Surrogate-model predictions (not first-principles results).

Within ML-HSE06, a vacancy on the vanadium sublattice in BaVSe4 (Pna2_1) (remark: further charges may be stable) is found to have a (0/1-) CTL below the CBM of 0.93 eV. Within ML-HSE06, a vacancy on the tellurium sublattice in Sn(TeF3)2 (P2_1/c) (remark: further charges may be stable) is found to have a (0/1-) CTL below the CBM of 1.91 eV. Within ML-r²SCAN with HSE06 band edges, a vacancy on the oxygen sublattice in C-type Nd2O3 (remark: further charges may be stable; 4f levels left out) is found to have a (0/1-) CTL below the CBM of 0.23 eV. Within ML-HSE06, fluorine substituting for oxygen in La4Zr3O12 (P1) (remark: further charges may be stable) is found to have a (0/1-) CTL below the CBM of 0.36 eV. Zirconium substituting for strontium in Sr2CaWO6 (P2_1/c) was studied in ML-DD-RSH-CAM (remark: further charges may be stable), where its (0/1-) CTL below the CBM equals 0.60 eV. Iron substituting for zinc in ZnS (R3m) was studied in ML-HSE06 (remark: further charges may be stable), where its (0/1-) CTL below the CBM equals 0.37 eV. Within ML-DD-RSH-CAM, N on Te's site in NaLi5MgTe4 (P21/m) (remark: further charges may be stable) is found to have a (0/1-) CTL below the CBM of 2.71 eV. Within ML-DD-RSH-CAM, Gd on Pd's site in PdGeO4 (C2/m) (remark: further charges may be stable; 4f levels left out) is found to have a (0/1-) CTL below the CBM of 1.98 eV. Within ML-r²SCAN with HSE06 band edges, carbon substituting for germanium in Ge7Si9 (Pm) (remark: further charges may be stable) is found to have a (0/1-) CTL below the CBM of 0.01 eV. Within ML-r²SCAN with HSE06 band edges, a vacancy on the nitrogen sublattice in Mg2GeN4 (Pnma) (remark: further charges may be stable) is found to have a (0/1-) CTL below the CBM of 0.90 eV. Within ML-HSE06, Li on Mg's site in MgAl2C2 (P-3m1) (remark: further charges may be stable) is found to have a (0/1-) CTL below the CBM of 2.59 eV. Nb on Hf's site in Sr2Sc2Hf2O9 (Pbcn) was studied in ML-HSE06 (remark: further charges may be stable), where its (0/1-) CTL below the CBM equals 1.38 eV. Nickel substituting for indium in In2AsP (P-4m2) was studied in ML-r²SCAN with HSE06 band edges (remark: further charges may be stable), where its (0/1-) CTL below the CBM equals 0.56 eV. Ti on Si's site in Ca7NbSi4O17F (Pc) was studied in ML-r²SCAN with HSE06 band edges (remark: further charges may be stable), where its (0/1-) CTL below the CBM equals 0.90 eV. Within ML-r²SCAN with HSE06 band edges, aluminum substituting for tin in Ba3Sn2 (P4_32_12) (remark: further charges may be stable) is found to have a (0/1-) CTL below the CBM of 0.31 eV. Within ML-r²SCAN with HSE06 band edges, lithium substituting for mercury in AgCuHgSiS4 (I-4) (remark: further charges may be stable) is found to have a (0/1-) CTL below the CBM of 1.37 eV.